Within ML-r2SCAN, tetragonal Pt4VHf2Sb4 (I-42m, tetragonal) is found to have a highest longitudinal phonon frequency at gamma of 239 cm-1.

orthorhombic In2Sr3P4 (Pnnm, orthorhombic) was studied in ML-r2SCAN+rVV10, where its highest longitudinal phonon frequency at gamma equals 331 cm-1.

Within ML-r2SCAN+rVV10, orthorhombic SrBrCl (Pnma, orthorhombic) is found to have a highest longitudinal phonon frequency at gamma of 229 cm-1.

Within ML-r2SCAN, cubic Cr4MnMgS8 (F-43m, cubic) is found to have a highest longitudinal phonon frequency at gamma of 396 cm-1.

tetragonal YNaF4 (I4_1/a, tetragonal) was studied in ML-r2SCAN, where its highest longitudinal phonon frequency at gamma equals 507 cm-1.

Within ML-r2SCAN+rVV10, orthorhombic Al2CsS3 (Cmcm, orthorhombic) is found to have a highest longitudinal phonon frequency at gamma of 534 cm-1.

Within ML-r2SCAN, monoclinic In3YCaLi4N6 (P2_1/c, monoclinic) is found to have a highest longitudinal phonon frequency at gamma of 655 cm-1.

Within ML-r2SCAN, orthorhombic ZnLi2GeO4 (Pmn2_1, orthorhombic) is found to have a highest longitudinal phonon frequency at gamma of 802 cm-1.

K2Pb(SO4)2 (Cmcm) was studied in ML-r2SCAN+U, where its highest longitudinal phonon frequency at gamma equals 1199 cm-1.

AgScSe2 (R-3m) was studied in ML-r2SCAN+rVV10, where its highest longitudinal phonon frequency at gamma equals 296 cm-1.

Within ML-r2SCAN, triclinic SrGeN3 (P1, triclinic) is found to have a highest longitudinal phonon frequency at gamma of 1390 cm-1.

tetragonal ZnMg31O32 (P4/mmm, tetragonal) was studied in ML-r2SCAN, where its highest longitudinal phonon frequency at gamma equals 716 cm-1.